Within ML-r2SCAN meta-GGA, UO₂(SeO₃) (C2/c, monoclinic) is found to have a formation energy from the elements of -2.22 eV/atom.